Estimated by a model fitted to DFT

Formula; Symmetry; Case; Functional; Result
GaN; -; complex of magnesium replacing gallium and a carbon interstitial (Mg_Ga–C_i); surrogate HSE; binding energy of the complex (isolated defects minus complex) for (Mg_Ga-C_i)^• formed from Mg_Ga′ + C_i^•• 1.54 eV
monoclinic ZrO2; -; complex of a copper interstitial and a hydrogen interstitial (Cu_i–H_i); ML-predicted HSE; binding energy of the complex (isolated defects minus complex) for (Cu_i-H_i)^••• formed from Cu_i^•• + H_i^• -0.23 eV
AlAs; -; complex of magnesium replacing aluminum and a fluorine interstitial (Mg_Al–F_i); ML-estimated HSE; binding energy of the complex (isolated defects minus complex) for (Mg_Al-F_i)′′ formed from Mg_Al′ + F_i′ -0.13 eV
diamond cubic Si; Fd-3m; interstitial Cl next to interstitial O; ML-estimated HSE; binding energy of the complex (isolated defects minus complex) for neutral pair from neutral constituents 0.65 eV
cubic Y2O3; Ia-3, #206; complex of nitrogen replacing oxygen and selenium replacing oxygen (N_O–Se_O); ML-predicted HSE; binding energy of the complex (isolated defects minus complex) for (N_O-Se_O)^••••• formed from N_O^•••• + Se_O^• 0.44 eV
alpha-quartz GeO2; -; complex of arsenic replacing germanium and zinc replacing germanium (As_Ge–Zn_Ge); ML-HSE; binding energy of the complex (isolated defects minus complex) for (As_Ge-Zn_Ge)^•• formed from As_Ge^• + Zn_Ge^• -0.02 eV
monoclinic HfO2; -; complex of arsenic replacing hafnium and tin replacing hafnium (As_Hf–Sn_Hf); surrogate HSE; binding energy of the complex (isolated defects minus complex) for Fermi level at the host's own trapped hole's level 0.14 eV
bixbyite In2O3; Ia-3; Ge on In's site next to Li on In's site; estimated HSE; binding energy of the complex (isolated defects minus complex) for Fermi energy at mid-gap 0.93 eV